These calculated values have been blurred a little, so none is exact

Task: estimate the approximate HSE06 result for the Ca-La pair (Ca_{Hf}–La_{Hf}) in m-HfO₂ (remark: the host may rearrange around Ca_Hf–La_Hf(-1); the host may rearrange around Ca_Hf(0)).
Answer: Eb (Ca_{Hf}⁰ + La_{Hf}⁻¹ ⇌ (Ca_{Hf}–La_{Hf})⁻¹, positive if bound) 1.05 eV

Q: What does approximate HSE06 give for the F-F pair (F_{O}–F_{O}) in α-Al₂O₃ (space group R3̄c)?
A: The Eb (F_{O}⁻¹ + F_{O}⁻¹ ⇌ (F_{O}–F_{O})⁻², positive if bound) is 0.69 eV.

Q: What does approximate HSE06 give for the Sc-C pair (Sc_{Si}–Cᵢ) in 4H-SiC (remark: Sc_Si–C_i(+3) can rearrange into a lower defect; Sc_Si–C_i(+3) may not be converged)?
A: The Eb (Sc_{Si}⁰ + Cᵢ⁺² + h⁺ ⇌ (Sc_{Si}–Cᵢ)⁺³, positive if bound) is 0.91 eV.